ML-r2SCAN predicts that cubic double perovskite Pb$_{2}$MgWO$_{6}$ has a r2SCAN gap without the coupling of 2.9 eV.
ML-r2SCAN+U gives tetragonal VBrF$_{2}$ (P4/mmm) an electron mass (in the ab plane) of 14 m_e.
ML-HSE06 + spin-orbit coupling gives In0.8125Ga0.1875As/GaAs on InAs0.9375P0.0625(110) a predicted first layer's gap of 0.29 eV.
ML-PBEsol predicts that Mg2Rh3Al (Cmmm) has a magnetic moment of 0.00 μB/atom.
ML-r2SCAN+rVV10 gives orthorhombic Ag2HgSnTe2S2 (Fmm2) a bulk over shear modulus of 4.0.
ML-r2SCAN+U+rVV10 predicts that triclinic Na3UCl7 (P1) has a distance to the next conduction band of its spin of 0.0 eV.
ML-r2SCAN+U predicts that MnLaInF6 (P312) has a vibrational free energy (50 K) of 35 meV/atom.
ML-r2SCAN gives tetragonal Sr$_{2}$PtMg$_{3}$Ga$_{4}$ (P$\bar{4}$m2) a highest plasma frequency of 5.5 eV.